# Surrogate-model predictions for materials that may not exist

crystal & symmetry & functional & remark & result \\
\hline
NdBSc2O6 & P21/m, No. 11 & ML-DFT-r2SCAN & 4f levels left out & estimated direct band gap 4.37 eV \\
Sc4IrCu2Si3HBr & R3m, No. 160 & ML-DFT-r2SCAN & - & absolute spin polarisation at the Fermi level 8.7 % \\